Approximate values from a learned model:

| Crystal | Symmetry | Theory | RI at 589 nm (polarization ⊥ c) |
|---|---|---|---|
| PaOSeCl | R3m | ML-r²SCAN+rVV10 shifted to the HSE06 gap | 3.46 |